According to ML-r2SCAN, Nb$_{2}$Co$_{3}$Sn (Cmmm, #65) has an interband contribution to ε$_{2}$ at 1.5 eV of 25.
According to ML-r2SCAN, Nd$_{2}$N$_{5}$Zn$_{5}$ (Pmmm, #47) has an interband contribution to ε$_{2}$ at 1.5 eV of 2.8.
At the ML-r2SCAN level, Al$_{4}$Ni$_{2}$PtAu (R$\bar{3}$m, #166) shows an interband contribution to ε$_{2}$ at 1.5 eV of 8.
At the ML-r2SCAN level, Mn$_{2}$PtCu (I$\bar{4}$m2, #119) shows an interband contribution to ε$_{2}$ at 1.5 eV of 30.
At the ML-r2SCAN level, Zr5Ru4Pd (P4/mmm) shows an interband contribution to ε$_{2}$ at 1.5 eV of 24.
According to ML-r2SCAN, MgCu$_{4}$V$_{2}$ (P4$_{2}$/mnm, #136) has an interband contribution to ε$_{2}$ at 1.5 eV of 31.
According to ML-r2SCAN, ZrV$_{2}$BeN (P4/mmm, #123) has an interband contribution to ε$_{2}$ at 1.5 eV of 24.
According to ML-r2SCAN, Sc$_{3}$Ni$_{8}$Sn (P3m1, #156) has an interband contribution to ε$_{2}$ at 1.5 eV of 31.